Wherever a method is named below, the value is a machine-learned estimate of what it would give, not a calculation or measurement. Some random noise has been added.

Estimated HSE06 | substitutional Cu on the Si site paired with Mn on the Si sublattice at nearest-neighbour distance in silicon | association energy (energy released on pairing, with all species neutral) | 0.9 eV
[estimated HSE06] The total binding energy (neutral cluster relative to all its separate neutral parts, positive if bound) for the Mg2Ga2V cluster in silicon is 6.3 eV.
If estimated HSE06 is used for a defect pair in SiGe (F-43m) with In on the Si sublattice next to the Sn_Ge substitutional defect, the resulting binding energy (energy released when two neutral defects form a neutral pair) is about 0.0 eV.
The short answer is that the estimated HSE06 incremental binding energy (separate cluster and interstitial minus the combined complex, all neutral) for one Pt atom in an interstitial position added to a vacancy with one Zn on neighbouring lattice sites in germanium is about 3.67 eV.
Estimated HSE06 predicts the defect-defect binding energy for H at an interstitial site in the first coordination shell of an extra Pd atom between lattice sites in Ge (remark: all defects neutral) to be about 0.8 eV.
The table lists the estimated HSE06 neutral-pair binding energy (positive when the pair is more stable than its separate neutral parts) for Cr substituting for Si in the first coordination shell of Co on a host lattice site in silicon as 1.5 eV.
We report the estimated HSE06 defect-defect binding energy for Cr substituting for Si directly beside an extra Cu atom between lattice sites in SiGe, ordered as zinc blende (the real alloy is random) (remark: all defects neutral) as 1.75 eV.
The short answer is that the estimated HSE06 binding energy for one Cl atom in place of a host Ge atom as a nearest neighbour of the Cu_Ge substitutional defect in germanium (remark: all defects neutral) is 1.9 eV.
Within the estimated HSE06 approximation, the pair dissociation energy (energy needed to split the neutral pair into isolated neutral defects) for substitutional Y on the Si site next to the Co interstitial in SiGe takes the value 2.42 eV.
The table lists the estimated HSE06 binding energy (energy released when two neutral defects form a neutral pair) for B occupying one Ge site as a nearest neighbour of a single Ag atom replacing Si in SiGe, ordered as zinc blende (the real alloy is random) as about 0.2 eV.
For a system consisting of a pair of adjacent defects in silicon comprising one Nb atom in place of a host Si atom and a substitutional Ti atom, the estimated HSE06 binding energy (drop in energy from two distant neutral defects to one neutral pair) is 2.27 eV.
With estimated HSE06, the defect binding energy (pair and separate parts all uncharged, positive means bound) for the Ta-on-Si substitution with the Ta_i defect as its nearest neighbour in SiGe (F-43m) is 1.56 eV.
Estimated HSE06 predicts the interstitial-to-cluster binding energy for the Co_i defect bound to a monovacancy with three Be substituted in its first shell in silicon (remark: all defects neutral) to be about 1.78 eV.
The estimated HSE06 value of the pair binding strength (energy by which the neutral pair lies below its separate neutral constituents) for the nearest-neighbour configuration of a substitutional La atom and an interstitial O atom in Si (Fd-3m) is 1.1 eV.
